According to ML-r2SCAN+rVV10 with HSE06 band edges, the fcc Pd(111)/cubic MnO(100) contact (remark: this method failed a lab check) has an electron barrier of 1.64 eV.
At the ML-DFT (r2SCAN) level, BaAgZnO3 (P4/nmm) shows a bulk modulus of 105 GPa.
At the ML-r2SCAN+rVV10 level, Cs3Sn7(110) (I4/m) shows a work function of 2.45 eV.
At the ML model of a learned potential level, amorphous Se-Ga-S (8 at.% Ga and 4 at.% S, balance Se) shows a density of 4.09 g/cm³.
At the ML-DFT (r2SCAN) level, KAlO (I4/mmm) shows a formation energy of -1.69 eV per atom.
At the ML-DFT (r2SCAN) level, amorphous boron tellurium oxide (B0.76Te0.24O1.62) (remark: a learned potential made the glass) shows a static dielectric constant of 7.14.
According to ML-DFT (r2SCAN), Fe on 3C-SiC(001) has an interface energy of 3.92 J/m².
According to ML-r2SCAN with HSE06's shift, amorphous Ge-Te (48 at.% Te, balance Ge) (remark: a learned potential made the glass; this method failed a lab check) has an estimated Tauc gap of 0.34 eV.
At the ML-r2SCAN+rVV10 level, a neutral sulfur vacancy (V_S) in Sc7In24AlS48 (R3) (S-rich growth conditions) shows a formation energy of 1.99 eV.
At the ML-DFT (r2SCAN) level, the (111) surface of Rb2TlGaF6 (Fm-3m) shows an ionization potential of 5.76 eV.
According to ML-DFT (r2SCAN), Li4Si5H4RhC2F13 (I4/m) has a bulk modulus of 28.3 GPa.
According to an ML model of the study of a defect (r2SCAN, against HSE06's band edges), Ca on Bi's site in Bi14O20(SO4) (Cm) (remark: further charges may be stable) has a defect's formation energy in mid-gap, under the growth that favours it of 0.28 eV.